Formula	Space group	Functional	Crystal binding energy relative to isolated atoms [eV/atom]
molybdenum ruthenium aluminum silicide (MoRuAl2Si2)	No. 22	ML-r²SCAN	5.24